Estimated by a model fitted to DFT

formula, theory, remark, work of separation [J/m²]
cubic HfB12 (100)/α-Al (100), ML-r²SCAN+rVV10, -, 2.98
P63/mmc Ru(0001) on Pm-3n Mo3Si(111), ML-r²SCAN+rVV10, -, 4.99
hcp Er (10-11)/tetragonal VNi3 (101), ML-r²SCAN+rVV10, -, 4.19
hexagonal Zr5Ge3 (10-10)/orthorhombic AlInN2 (010) [wurtzite (10-10)], ML-r²SCAN+rVV10, this method failed a lab check: work of separation, 3.13
rhombohedral NiS (11-20)/SnSe (010) [Cmcm], ML-r²SCAN+rVV10, this method failed a lab check: work of separation, 0.53
cubic SrCl2 (111)/cubic PbS (100), ML-r²SCAN+rVV10, -, 0.31
I41md NbP(101) on P63/mmc Ti2AlC(0001), ML-r²SCAN+rVV10, -, 4.83
tetragonal Pd4Se (001)/orthorhombic Ru4Si3 (001), ML-r²SCAN+rVV10, -, 3.92
hexagonal Ru (10-11)/tetragonal Fe2B (101), ML-r²SCAN+rVV10, -, 4.93
cubic Laves phase YNi2 (110)/rhombohedral AlF3 (10-14), ML-r²SCAN+rVV10, this method failed a lab check: work of separation, 1.43
P6422 TaSi2(10-11) on I4/mmm WSi2(110), ML-r²SCAN+rVV10, -, 3.49
δ-Ni2Si (101)/cubic YZn (100), ML-r²SCAN+rVV10, -, 3.49
cubic BaSnO3 (110)/tetragonal Th2N2Te (103), ML-r²SCAN+rVV10, -, 1.71
B2 TiRe (100)/orthorhombic Cu2SnTe3 (101), ML-r²SCAN+rVV10, -, 2.87
Pnma NiGe(101) on F-43m CuCl(110), ML-r²SCAN+rVV10, this method failed a lab check: work of separation, 1.35
cubic V3Ge (100)/cubic Ca3SnO (100), ML-r²SCAN+rVV10, this method failed a lab check: work of separation, 1.57
orthorhombic LaRh (001)/orthorhombic SnS (100), ML-r²SCAN+rVV10, this method failed a lab check: work of separation, 1.52
cubic HfB12 (110)/hexagonal Mg (0001), ML-r²SCAN+rVV10, -, 2.6
P6/mmm YGa2(10-11) on 4H SiC(11-20), ML-r²SCAN+rVV10, this method failed a lab check: work of separation, 2.2
MoSi2-type TaNi2 (110)/hexagonal CdSe (11-20), ML-r²SCAN+rVV10, this method failed a lab check: work of separation, 1.75
L21 Co2FeAl (111)/hexagonal NiSb (0001), ML-r²SCAN+rVV10, -, 4.94
bcc Mo (110)/hexagonal Ti (0001), ML-r²SCAN+rVV10, -, 5.56
P-62m Pt2Ge(11-21) on I4/mmm KAgO(101), ML-r²SCAN+rVV10, this method failed a lab check: work of separation, 1.34
P4/mmm TiAlN2(001) [rock salt (100)] on P63/mmc Lu(10-10), ML-r²SCAN+rVV10, -, 2.53
cubic Cu3NbSe4 (110)/cubic MgAl2O4 (110), ML-r²SCAN+rVV10, -, 0.99
orthorhombic InS (100)/cubic Li3Sb (110), ML-r²SCAN+rVV10, -, 0.84
P63/mmc MoSe2(0001) on P-3m1 MgBe2N2(10-11), ML-r²SCAN+rVV10, -, 0.44
Rh (111)/β-silicon nitride-structured Si3N4 (0001) interface, ML-r²SCAN+rVV10, this method failed its lab check, 2.71
Ir (111)/Mg-terminated MgB2 (0001) interface, ML-r²SCAN+rVV10, "this method has passed no lab check, and failed one on pairs that react", 3.88
V (110)/PtCoO2 (01−12) interface, ML-r²SCAN+rVV10, "this method has passed no lab check, and failed one on pairs that react", 4.57
orthorhombic Pd7Se4 (100)/cubic CsPbF3 (100), ML-r²SCAN+rVV10, this method failed a lab check: work of separation, 0.67
tetragonal CuAl2 (110)/ε-ZnO2H2 (010), ML-r²SCAN+rVV10, this method failed a lab check: work of separation, 1.72